Surrogate-model predictions

wurtzite GaN (space group P63mc), substitutional La on the Ga site and a single P atom replacing N on neighbouring sites | estimated HSE06 | binding energy (positive if they attract) (La_Ga(+1) + P_N(+1) + 2 h⁺ → La_Ga–P_N(+4)) 0.77 eV
hexagonal La2O3, first-neighbour pair formed by Ga occupying one La site and a single Zn atom replacing La | ML-predicted HSE06 | binding energy (attraction positive) for Ga_La(0) + Zn_La(+1) → Ga_La–Zn_La(+1) 0.54 eV
cubic Y2O3, missing O atom next to a Li interstitial | ML-estimated HSE06 | binding energy (positive if they attract) (v_O(+1) + Li_i(+1) → v_O–Li_i(+2)) -0.24 eV
tetragonal SrTiO3 (space group I4/mcm), Ba_Sr-Re_Ti complex | estimated HSE06 | charge-conserving binding energy for Ba_Sr(0) + Re_Ti(0) → Ba_Sr–Re_Ti(0) -0.1 eV
monoclinic HfO2, nearest-neighbor pair of an O_i interstitial and substitutional Hf on the O sublattice | ML-predicted HSE06 | energy gain upon Hf_O(+1) + O_i(-2) → Hf_O–O_i(-1) 2.24 eV
Si2N2O (space group Cmc21), Ca at a site normally held by Si and the C-on-N substitution side by side | surrogate HSE06 | binding energy, neutral complex from neutral partners 1 eV
zinc-blende SiC, Cl on C's site next to F on C's site | ML-estimated HSE06 | binding energy when E_F lies at mid-gap -0.04 eV
bixbyite In2O3, Mn interstitial beside a F atom occupying an O site | ML-predicted HSE06 | Fermi-level-dependent binding energy at the conduction band's bottom 0.08 eV
zinc-blende GaAs (space group F-43m), interstitial O next to interstitial vanadium (V, which isn't a vacancy) | ML-DFT-HSE06 | binding energy (positive if they attract) (O_i(0) + vanadium_i(+2) → O_i–vanadium_i(+2)) 0.38 eV
beta-Ga2O3, Y on Ga's site next to a vacancy of Ga | estimated HSE06 | binding energy associated with Y_Ga(0) + v_Ga(-3) → Y_Ga–v_Ga(-3) 0.44 eV
h-BN, one Ge atom in place of a host B atom directly beside the Ta_B substitutional defect | ML-estimated HSE06 | pair binding energy (Ge_B(0) + Ta_B(0) → Ge_B–Ta_B(0)) 1.63 eV
2H-WSe2, O_Se substitutional defect with Zn substituting for W as its nearest neighbour | surrogate HSE06 | binding energy (positive if they attract) (Fermi level at the valence band's top) 0.41 eV
alpha-CaF2, substitutional Cu on the Ca site directly beside a single Te atom replacing F | ML-estimated HSE06 | binding energy of the complex formed via Cu_Ca(+1) + Te_F(+5) → Cu_Ca–Te_F(+6) 1.08 eV
Hf0.5Zr0.5O2 in hafnia's polar orthorhombic form, with Hf and Zr in alternate (001) planes, nearest-neighbour configuration of Ti occupying one Hf site and Ta on the Hf sublattice | ML-predicted HSE06 | pair binding energy (Ta_Hf(+1) + Ti_Hf(+2) → Ta_Hf–Ti_Hf(+3)) -0.07 eV
monoclinic ZrO2, Ba at a Zr site next to Sc on the Zr site | surrogate HSE06 | pair binding energy at total charge -3 -0.16 eV
diamond cubic silicon (space group Fd3̄m, No. 227), defect pair of a lithium interstitial defect and a vanadium interstitial defect | estimated HSE | E_bind for (Liᵢ–vanadiumᵢ)•• from Liᵢ• + vanadiumᵢ• (positive = bound) -0.05 eV